ML-r²SCAN+rVV10 predicts that amorphous Ta76Hf24 oxide (remark: a learned potential made the glass) has a density ρ of 7.9 g/cc.
ML-DFT-r2SCAN gives amorphous Fe0.77Cu0.13Sr0.1 (remark: a learned potential made the glass) a density ρ of 6.7 g/cc.
ML-r²SCAN+rVV10 gives amorphous K35Sb26Te39 (remark: a learned potential made the glass) a density ρ of 4.9 g/cc.
ML-r²SCAN+rVV10 gives amorphous Ge17Sb8As9Se66 (remark: a learned potential made the glass) a density ρ of 4.4 g/cc.
ML-r²SCAN+rVV10 gives amorphous Hf0.57Si0.43Ox (remark: a learned potential made the glass) a density ρ of 6.2 g/cc.
ML-r²SCAN+rVV10 predicts that amorphous Hf33Sb33Se34 (remark: a learned potential made the glass) has a density ρ of 7.5 g/cc.
ML-r²SCAN+rVV10 gives amorphous Sn45Ge33Al12Zr10 oxide (remark: a learned potential made the glass) a density ρ of 5.4 g/cc.
ML-r²SCAN+rVV10 predicts that amorphous yttrium silicon oxynitride (Y0.78Si0.22O0.944N0.444) (remark: a learned potential made the glass) has a density ρ of 4.8 g/cc.
ML-r²SCAN+rVV10 gives amorphous Si0.77Sr0.23O1.77 (remark: a learned potential made the glass) a density ρ of 2.9 g/cc.
ML-r²SCAN+rVV10 gives amorphous Sb41Ta28Zn31 (remark: a learned potential made the glass) a density ρ of 9.3 g/cc.
ML-r²SCAN+rVV10 gives amorphous Se0.71Si0.24Ge0.05 (remark: a learned potential made the glass) a density ρ of 3.5 g/cc.
ML-r²SCAN+rVV10 predicts that amorphous SnInZnOx (Sn:In:Zn = 39:33:28) (remark: a learned potential made the glass) has a density ρ of 6.5 g/cc.